Estimated by a model fitted to DFT

Task: estimate the ML-estimated r2SCAN result for vacancy-assisted diffusion of substitutional Se on O sites in rhombohedral lithium metatantalate (R3c) (rhombohedral, q = +2).
Answer: migration barrier 2.42 eV

Task: estimate the surrogate r2SCAN result for interstitial W diffusion in cubic carborundum (F-43m) (3C, q = +6).
Answer: migration barrier 3.7 eV

Q: What does ML-predicted HSE06 give for Hf migration by the interstitial mechanism in GaP (F-43m) (zinc-blende, charge +4)?
A: The migration barrier is 2.47 eV.

Task: estimate the ML-predicted r2SCAN result for interstitial Ga diffusion in cubic elemental silicon (Fd-3m) (diamond-cubic, q = +3).
Answer: migration barrier 0.98 eV

Task: estimate the ML-predicted r2SCAN result for interstitial Ni diffusion in tetragonal titanium(IV) oxide (P42/mnm) (rutile, q = 0).
Answer: migration barrier 0.56 eV

Q: What does estimated r2SCAN give for interstitial Y diffusion in cubic cadmium(II) telluride (F-43m) (zinc-blende, q = +3)?
A: The migration barrier is 1.11 eV.

Task: estimate the ML-r2SCAN result for interstitial P diffusion in hexagonal trisilicon tetranitride (P63/m) (β-phase, q = 0).
Answer: migration barrier 0.56 eV

Task: estimate the ML-HSE06 result for vacancy-assisted diffusion of substitutional Sr on Al sites in hexagonal aluminium nitride (P63mc) (wurtzite, q = -4).
Answer: migration barrier 2.98 eV

Task: estimate the ML-predicted r2SCAN result for vacancy-assisted diffusion of substitutional S on O sites in tetragonal zirconium(IV) oxide (P42/nmc) (tetragonal, q = -2).
Answer: migration barrier 2.85 eV

Q: What does surrogate HSE06 give for interstitial Nb diffusion in tetragonal hafnium(IV) silicate (I41/amd) (zircon-type, q = +5)?
A: The migration barrier is 1.46 eV.

Q: What does ML-predicted r2SCAN give for interstitial Ti diffusion in orthorhombic disilicon dinitride oxide (Cmc21) (orthorhombic, q = 0)?
A: The migration barrier is 0.8 eV.

Task: estimate the surrogate r2SCAN result for interstitial F diffusion in hexagonal gallium mononitride (P63mc) (wurtzite, q = +1).
Answer: migration barrier 1.69 eV

Q: What does surrogate r2SCAN give for vacancy-assisted diffusion of substitutional Sb on Ta sites in cubic tantalum(IV) carbide (Fm-3m) (rock-salt)?
A: The migration barrier is 4.65 eV.

Task: estimate the ML-r2SCAN result for vacancy-assisted diffusion of substitutional Mg on C sites in cubic titanium(IV) carbide (Fm-3m) (rock-salt).
Answer: migration barrier 4.98 eV

Task: estimate the ML-estimated HSE06 result for vacancy-assisted diffusion of substitutional Be on B sites in cubic boron nitride (F-43m) (zinc-blende, q = -4).
Answer: migration barrier 2.95 eV

Task: estimate the ML-estimated r2SCAN result for vacancy-assisted diffusion of substitutional H on C sites in cubic carbon (Fd-3m) (diamond-cubic, q = +1).
Answer: migration barrier 4.12 eV

Q: What does ML-predicted r2SCAN give for vacancy-assisted diffusion of substitutional Hf on W sites in cubic wolfram (Im-3m) (bcc)?
A: The migration barrier is 1.96 eV.

Q: What does ML-estimated r2SCAN give for Zr migration by the vacancy mechanism in AlAs (F-43m) (zinc-blende, on Al's site, paired with a vacancy of Al, charge -2)?
A: The migration barrier is 2.01 eV.

Q: What does surrogate r2SCAN give for vacancy-assisted diffusion of substitutional Cd on In sites in cubic indium monophosphide (F-43m) (zinc-blende, q = -4)?
A: The migration barrier is 1.79 eV.

Q: What does ML-predicted r2SCAN give for N migration by the vacancy mechanism in Ga2O3 (C2/m) (β-phase, on O's site, paired with a vacancy of O, charge +3)?
A: The migration barrier is 1.78 eV.

Q: What does surrogate r2SCAN give for interstitial Pd diffusion in hexagonal beryllium monoxide (P63mc) (wurtzite, q = +2)?
A: The migration barrier is 1.55 eV.

Q: What does surrogate HSE06 give for interstitial Te diffusion in tetragonal strontium titanium trioxide (I4/mcm) (tetragonal, q = +2)?
A: The migration barrier is 1.3 eV.

Task: estimate the ML-estimated r2SCAN result for interstitial Co diffusion in cubic red copper oxide (Pn-3m) (cuprite, q = +1).
Answer: migration barrier 0.64 eV

Task: estimate the ML-r2SCAN result for interstitial Au diffusion in cubic calcium difluoride (Fm-3m) (fluorite-type, q = +3).
Answer: migration barrier 2.25 eV

Task: estimate the ML-predicted HSE06 result for N migration by the interstitial mechanism in GaSb (F-43m) (zinc-blende, charge -2).
Answer: migration barrier 1.04 eV

Task: estimate the ML-r2SCAN result for vacancy-assisted diffusion of substitutional Sb on N sites in cubic titanium(III) nitride (Fm-3m) (rock-salt).
Answer: migration barrier 3.87 eV

Task: estimate the estimated HSE06 result for interstitial Si diffusion in cubic zinc telluride (F-43m) (zinc-blende, q = -2).
Answer: migration barrier 0.91 eV

Task: estimate the ML-predicted r2SCAN result for interstitial Na diffusion in cubic yttrium sesquioxide (Ia-3) (bixbyite, q = +1).
Answer: migration barrier 1.41 eV

Q: What does ML-r2SCAN give for interstitial Mn diffusion in cubic boron monoarsenide (F-43m) (zinc-blende, q = +2)?
A: The migration barrier is 1.82 eV.

Q: What does ML-r2SCAN give for In migration by the interstitial mechanism in Y3Al5O12 (Ia-3d) (garnet, charge +1)?
A: The migration barrier is 0.72 eV.

Q: What does surrogate r2SCAN give for Te migration by the interstitial mechanism in GaAs (F-43m) (zinc-blende, charge 0)?
A: The migration barrier is 0.93 eV.

Task: estimate the ML-predicted r2SCAN result for interstitial I diffusion in orthorhombic yttrium(III) fluoride (Pnma) (orthorhombic, q = -1).
Answer: migration barrier 0.89 eV